Estimated by a model fitted to DFT

- zincite (ZnO), nearest-neighbor Si_Zn–P_O pair: estimated HSE06 hybrid DFT binding energy Eb for (P_O-Si_Zn)^{2+} from P_O^{0} + Si_Zn^{2+} (energy cost of separating the pair) 0.24 eV
- 4H-SiC in P6_3mc, vanadium substitutional on carbon next to a sulfur substitutional on silicon: ML-HSE06 hybrid DFT binding energy Eb for neutral pair from neutral constituents (energy cost of separating the pair) 1.92 eV
- 2H-MoS2, nearest-neighbor Si_Mo–Se_S pair: ML-HSE06 hybrid DFT binding energy Eb for (Se_S-Si_Mo)^{-} from Se_S^{0} + Si_Mo^{-} (energy cost of separating the pair) 0 eV
- h-BN in P63/mmc, Na on B's site next to Ni on B's site: surrogate HSE06 hybrid DFT binding energy Eb for EF at the VBM (energy cost of separating the pair) 2.21 eV
- bixbyite In2O3, nearest-neighbor F_i–Mn_In pair: ML-estimated HSE06 hybrid DFT binding energy Eb for (Mn_In-F_i)^{-} from Mn_In^{0} + F_i^{-} (energy cost of separating the pair) 0.21 eV
- hexagonal La2O3, nearest-neighbor C_i–Te_O pair: ML-estimated HSE06 hybrid DFT binding energy Eb for (Te_O-C_i)^{8+} from Te_O^{4+} + C_i^{4+} (energy cost of separating the pair) -1.8 eV
- cubic CdTe, nearest-neighbor P_Cd–O_Te pair: surrogate HSE06 hybrid DFT binding energy Eb for EF at midgap (energy cost of separating the pair) 0.54 eV
- Ge-I, vanadium in an interstitial position next to a substitutional boron dopant: ML-predicted HSE06 hybrid DFT binding energy Eb for (B_Ge-vanadium_i)^{0} from B_Ge^{-} + vanadium_i^{+} (energy cost of separating the pair) 0.45 eV
- Y3Al5O12 in Ia-3d, B migration by the interstitial mechanism, garnet, charge +1: ML-estimated r2SCAN meta-GGA migration barrier 1.21 eV
- tetragonal ZrSiO4 in I4_1/amd, nearest-neighbor V_Zr–Li_Zr pair: ML-estimated HSE06 hybrid DFT binding energy Eb for (Li_Zr-V_Zr)^{4-} from Li_Zr^{2-} + V_Zr^{2-} (energy cost of separating the pair) 0.02 eV
- monoclinic HfO2 in P2_1/c, N_i diffusion, monoclinic, q = -3: estimated r2SCAN meta-GGA migration barrier 2.32 eV
- anatase TiO2, nearest-neighbor Hf_Ti–Ga_Ti pair: ML-estimated HSE06 hybrid DFT (remark: shallow levels aren't counted) (0/-) charge transition level above the VBM 0.76 eV